- cubic GaSb(110)/rhombohedral Al<sub>2</sub>O<sub>3</sub>(01-12) junction, coincidence cell 2: ML-r²SCAN+rVV10 (remark: this method failed a lab check) separation work 0.46 J/m2